However they are worded, all statements below give machine-learned estimates of the named method's results, not calculations or measurements. Some random noise has been added.

For the relaxed adhesion energy (work per area to split the interface, minimized over which surface keeps the impurity) for the Sb(0001)/C54-type TiSi2(001) interface with Cl impurities at 5.8e14 cm⁻² (remark: this method has passed no lab check, and failed one on pairs that react), the surrogate r2SCAN+rVV10 value is 0.5 J/m².
The surrogate r2SCAN relaxed separation work (lower of the values for leaving the impurity on the film or on the substrate) for the interface between Be(0001) and MgF2(101) (rutile structure) containing 0.58 ML of H (remark: not checked against measurements) is about 0.04 J/m².
When Cu(111) on Ti-ended TiB2(0001) (aluminium diboride structure) with Cl at 0.38 monolayer coverage trapped beneath the film (remark: this method has passed no lab check, and failed one on pairs that react) is treated with surrogate r2SCAN+rVV10, the impurity-modified work of separation is 0.4 J/m².
Using surrogate r2SCAN, we find that the relaxed adhesion energy (work per area to split the interface, minimized over which surface keeps the impurity) for the Au(111)-on-C40-type TaSi2(11-21) interface carrying 1.4e15 atoms/cm² of F (remark: not checked against measurements) is 0.0 J/m2.
According to surrogate r2SCAN, the relaxed separation work (lower of the values for leaving the impurity on the film or on the substrate) for Ir(111) bonded to RuO2(110) (rutile structure) with Cl at an areal density of 3.8 nm^-2 in between (remark: not checked against measurements) equals 0.31 J/m2.
Density functional theory with surrogate r2SCAN puts the relaxed separation work for the Pb(001)-on-RuSi(110) (caesium chloride structure) interface carrying B at a coverage of 0.58 ML (remark: not checked against measurements) at about 1.12 J/m2.
